Estimated by a model fitted to DFT

{"compound": "monoclinic HfO2", "system": "Mn atom at an interstitial site beside a Co_i interstitial", "method": "ML-predicted HSE06", "neutral binding energy [eV]": 0.55}